NiIr2Se5 (Cmcm), (041) surface / ML-r2SCAN+rVV10 / work function 5.27 eV
Fm-3m K2S(110) on F-43m GaSb(110) / ML-r2SCAN+rVV10 with HSE06 band edges / valence offset (film less substrate) -2.57 eV
CdSe/Cd0.5Mg0.5Se0.6875Te0.3125 interface, strained to InAs (110) / ML-HSE06+SOC (remark: this method failed a lab check) / hole barrier from the first layer into the second -0.13 eV
monoclinic Ti7Li2Si3N14 (C2/c) / ML-r2SCAN meta-GGA / static permittivity 80
CaCuP4O12 (Pbam) / ML-r2SCAN+U / bulk modulus 53 GPa
tetragonal CuGaS2 (110) covered by cubic NaCl (110) / ML-r2SCAN+rVV10 (remark: this method failed a lab check) / work of separation 0.50 J/m²
Ag2ZnSiS2Se2 (Fmm2), (113) surface / ML-r2SCAN+rVV10 / surface energy 0.56 J/m2
amorphous 40.8Al2O3–25.4SiO2–21.1ZrO2–12.7SrO (mol%) / ML-r2SCAN meta-GGA (remark: a learned potential made the glass) / static dielectric constant 9.5
rhombohedral LiSbF6 (R-3), Se at the F position (Se_{F}) / ML-r2SCAN with HSE06 band edges (remark: further charges may be stable) / transition level above valence band (0/-1) 5.93 eV
amorphous Ga64Ta36 oxynitride with 20% N / ML-r2SCAN meta-GGA (remark: a learned potential made the glass) / formation energy -2.18 eV/atom
tetragonal TaV3H4Ru (I4/m) / ML-r2SCAN meta-GGA / energy of formation -0.24 eV/atom
Er–AlGaSb2 (110) interface / ML-r2SCAN meta-GGA / interface energy -2.05 J/m²
orthorhombic ordered Rb0.625Na0.25Li0.125Si (Pbca) / ML-r2SCAN meta-GGA / mean lattice thermal conductivity with one isotope of each element at 300 K by the Boltzmann equation in r2SCAN 0.37 W/(m K)
rhombohedral TlTiCoO6Se (R-3), (0001) slab / ML-r2SCAN+U+rVV10 / ionization energy 5.45 eV
amorphous Fe76P15Hf9 / ML-r2SCAN meta-GGA (remark: a learned potential made the glass) / formation energy -0.13 eV/atom
rhombohedral GeSb2Te4 (0001) covered by tetragonal Si3Ge (110) [diamond structure (100)] / ML-r2SCAN+rVV10 (remark: this method failed a lab check) / work of separation 0.82 J/m²